Estimates for ideal, clean interfaces

Calculations on bismuth triiodide (0001) (R$\bar{3}$) covered by VTc(111) (Pm$\bar{3}$m) with ML-predicted r²SCAN+rVV10 (remark: this method failed a lab check: work of separation) yield an ideal work of separation (W$_{sep}$) of 1.6 J/m².
With ML-predicted r²SCAN+rVV10, we obtain for P-3m1 Sc2C(0001) on Pm-3m FeCo(110) an ideal work of separation (W$_{sep}$) of 3.6 J/m².
With ML-predicted r²SCAN+rVV10, we obtain for potassium bromide (110) (Fm$\bar{3}$m) covered by gold(III) oxide (110) (Fdd2) an ideal work of separation (W$_{sep}$) of 1 J/m².
Calculations on Ir(001) on MgB2(10−11) (aluminium diboride structure) with ML-predicted r²SCAN+rVV10 (remark: this method has passed no lab check, and failed one on pairs that react) yield a separation work of 4.6 J/m².
Calculations on nickel carbide (11$\bar{2}$3) (R$\bar{3}$c) covered by iron rhodium (100) (Pm$\bar{3}$m) with ML-predicted r²SCAN+rVV10 yield an ideal work of separation (W$_{sep}$) of 4.7 J/m².
With ML-predicted r²SCAN+rVV10, we obtain for K$_3$OI(110) (Pm$\bar{3}$m) covered by yttrium tetraboride (001) (P4/mbm) (remark: this method failed a lab check: work of separation) an ideal work of separation (W$_{sep}$) of 0.6 J/m².
With ML-predicted r²SCAN+rVV10, we obtain for praseodymium oxyselenide (0001) (P$\bar{3}$m1) covered by Ti$_2$AlC(0001) (P6$_3$/mmc) (remark: this method failed a lab check: work of separation) an ideal work of separation (W$_{sep}$) of 2.3 J/m².
Calculations on P63/mmc Cr2AlC(0001) on I41/amd BaCu2O2(100) with ML-predicted r²SCAN+rVV10 (remark: this method failed a lab check: work of separation) yield an ideal work of separation (W$_{sep}$) of 1.9 J/m².